Machine-learning estimates, not calculations

Al incorporated on the Si sublattice adjacent to interstitial Li in α-quartz silicon dioxide was studied in surrogate HSE06 hybrid DFT, where its complex binding energy (Al_Si^-1 + Li_i^-1 ⇌ (Al_Si-Li_i)^-2, positive if bound) equals -0.27 eV.

Within estimated HSE06 hybrid DFT, Mo incorporated on the W sublattice adjacent to Nb incorporated on the W sublattice in 2H-tungsten diselenide is found to have a complex binding energy (Mo_W^0 + Nb_W^-1 ⇌ (Mo_W-Nb_W)^-1, positive if bound) of -0.17 eV.

Within ML-predicted HSE06 hybrid DFT, Na incorporated on the Mg sublattice adjacent to P incorporated on the O sublattice in magnesia is found to have a complex binding energy (Na_Mg^-1 + P_O^+1 ⇌ (Na_Mg-P_O)^0, positive if bound) of 0.68 eV.

Be incorporated on the Si sublattice adjacent to a vacancy on the N sublattice in β-silicon nitride [P63/m] was studied in surrogate HSE06 hybrid DFT, where its complex binding energy (Be_Si^-2 + V_N^0 ⇌ (Be_Si-V_N)^-2, positive if bound) equals 1.08 eV.